Q: What does ML-r2SCAN meta-GGA give for Cd3Pt7Y2 (space group I4/mmm)?
A: The plasmonic quality −ε1/ε2 at 633 nm is 0.09.

Task: estimate the ML-r2SCAN meta-GGA result for LaMgZnGe (space group F4̄3m).
Answer: plasmonic quality −ε1/ε2 at 633 nm 0.15

Task: estimate the ML-r²SCAN+rVV10 result for BaSrNiRh (space group R3m).
Answer: plasmonic quality −ε1/ε2 at 633 nm 0.03

Q: What does ML-r2SCAN meta-GGA give for Cu₆ZnSn (space group P6̄m2)?
A: The plasmonic quality −ε1/ε2 at 633 nm is 2.15.

Q: What does ML-r2SCAN meta-GGA give for BaMn₃Ge₂ (space group P6/mmm)?
A: The plasmonic quality −ε1/ε2 at 633 nm is 0.03.

Q: What does ML-r2SCAN meta-GGA give for MgZrAu4 (space group Cmmm)?
A: The plasmonic quality −ε1/ε2 at 633 nm is 0.00.

Task: estimate the ML-r2SCAN meta-GGA result for Cr₂Pd₅Ru (space group Immm).
Answer: plasmonic quality −ε1/ε2 at 633 nm 0.41

Task: estimate the ML-r2SCAN meta-GGA result for Ti₆Ir₇Sn₁₆ (space group Fm3̄m).
Answer: plasmonic quality −ε1/ε2 at 633 nm 0.00